In place of calculations or measurements, all entries below give a machine-learned model's estimate of what the named method would yield. Some random noise has been added.

Surrogate HSE predicts the binding energy of the complex (isolated defects minus complex) for neutral defects for the ruthenium-titanium pair (Ru_{i}–Ti_{i}) in ceria (CeO2) to be 0.4 eV.
Surrogate HSE | the (Cu_{i}–Hf_{i}) defect complex in diamond cubic silicon (Fd-3m) | binding energy Eb (neutral defects, positive means attraction) | 0.6 eV
Surrogate r²SCAN puts the energy of segregation (dopant at the optimal interface site minus dopant in the semiconductor) for one N atom in an interstitial position sitting between the Zr5Si3 film and the Si(111) surface (remark: an idealized interface) at -2.72 eV.
Property: interface segregation energy (lowest-energy interface site minus semiconductor bulk site); system: one Hf atom in an interstitial position at the WGe2 (MoSi2 type)/Si(111) interface (remark: an idealized interface); surrogate r²SCAN value: about -2.3 eV.
For Au(111) deposited over B at 13.8 atoms per nm² on Ti-terminated PbTiO3(100) (remark: not checked against measurements), the surrogate r²SCAN relaxed interfacial work of separation is 1.2 J/m^2.
What does surrogate HSE give for the binding energy (neutral pair from neutral constituents, positive means attraction) of the Mn_{i}–Ru_{Sc} complex in C-type scandium sesquioxide? 1.27 eV.
The predicted segregation energy (dopant energy at the best interface site minus that inside the semiconductor) for interstitial N at the interface of amorphous Ga2O3 on Si(100) (remark: an idealized interface; a learned potential made the glass), using surrogate r²SCAN, is about -2.52 eV.
Modelling the Cu(001)/Mo2N(001) interface with C at a dose of 4.4e14 cm^-2 (remark: not checked against measurements) with surrogate r²SCAN, one finds that the work of adhesion (energy per area to part the interface into relaxed surfaces, leaving the impurity where the energy is lower) is 1.7 J/m^2.
